Values estimated by a neural network for possibly hypothetical materials (not simulated directly):

In4 Pt1 Zn3 Zr2 (space group P4̄m2, no. 115) by ML-r2SCAN meta-GGA => plasma frequency along the direction where it is lowest 2.57 eV
Au1 Ga2 Ti3 (space group P4/mmm, no. 123) by ML-r2SCAN meta-GGA => plasma frequency along the direction where it is lowest 2.43 eV
B18 Ga2 Y1 (space group P4/mmm, no. 123) by ML-r2SCAN meta-GGA => plasma frequency along the direction where it is lowest 2.35 eV
Ta2Cu4AuAl (space group P-3m1) by ML-r2SCAN meta-GGA => plasma frequency along the direction where it is lowest 2.72 eV
Ge1 Pd21 Sb7 Y3 (space group P4̄m2, no. 115) by ML-r2SCAN meta-GGA => plasma frequency along the direction where it is lowest 2.07 eV
Mg1 Sc8 Zr2 (space group C2/m, no. 12) by ML-r2SCAN meta-GGA => plasma frequency along the direction where it is lowest 1.31 eV
Bi1 Ga1 (space group P2₁/m, no. 11) by ML-r2SCAN+rVV10 => plasma frequency along the direction where it is lowest 7.31 eV
Ba2 In4 Pd3 Rh1 (space group P4̄m2, no. 115) by ML-r2SCAN meta-GGA => plasma frequency along the direction where it is lowest 2.80 eV